However they are worded, all statements below give machine-learned estimates of the named method's results, not calculations or measurements. Some random noise has been added.

The binding energy (separated minus paired, all defects neutral) that ML-estimated HSE06 assigns to the Ag interstitial and the O-on-As substitution on neighbouring sites in In0.5Ga0.5As, with In and Ga in alternate (001) planes (the real alloy is mostly random) is 0.54 eV.
We report the ML-estimated r2SCAN interface segregation energy (referenced to the dopant inside the semiconductor, negative if the best interface site attracts it) for C occupying one Si site at the Si(001) face beneath a layer of ScP (remark: an idealized interface) as 1.2 eV.
Q: What is the ML-estimated HSE06 neutral-pair binding energy (positive when the pair is more stable than its separate neutral parts) for Br occupying one O site directly beside the As-on-Al substitution in Al2O3 (C2/m)? A: about 0.7 eV.
The entry for one Cr atom in an interstitial position attached to a complex of one vacancy and one In on adjoining lattice sites in silicon (remark: all defects neutral) records the ML-estimated HSE06 binding energy of the added interstitial as 1.9 eV.
Estimated relaxed adhesion energy (work per area to split the interface, minimized over which surface keeps the impurity) for NiAl(110) in contact with VC(001) (rock salt structure) across an interface containing O impurities at 9.1e14 cm⁻² (remark: this method has passed no lab check, and failed one on pairs that react) (ML-estimated r2SCAN+rVV10): about 0.4 J/m².
If ML-estimated r2SCAN is used for substitutional Zn at the interface between V4As3 and Si(111) (remark: an idealized interface), the resulting best-site segregation energy (interface minus semiconductor interior) is about -1.5 eV.
Entry for an extra N atom between lattice sites in the interfacial region of YAs/Si(001) (remark: an idealized interface): ML-estimated r2SCAN interfacial segregation energy = -2.8 eV.
If you need the dopant segregation energy (best interface site relative to the semiconductor interior, negative if the interface is preferred) for one Li atom in an interstitial position at the interface of SiGe(001) with an overlayer of Mo2C (ζ-Fe2N type) (remark: an idealized interface), ML-estimated r2SCAN gives -1.50 eV.
The total neutral-cluster binding energy that ML-estimated HSE06 assigns to a dopant-vacancy complex of composition SbBe3V in Ge (Fd-3m) is 3.5 eV.
Within the ML-estimated HSE06 approximation, the capture energy (drop in energy on adding one neutral interstitial to the neutral cluster) for O at an interstitial site trapped by a single Bi3V defect in silicon takes the value 1.3 eV.
Our ML-estimated r2SCAN estimate of the dopant segregation energy for Sb at a site normally held by Si at the buried interface of ZrGe2-covered SiGe(001) (remark: an idealized interface) is -1.0 eV.
